Surrogate-model predictions

crystal	case	functional	hopping barrier for long-range diffusion [eV]
4H-SiC	interstitial Hf atoms in the +2 charge state	surrogate r2SCAN	2.34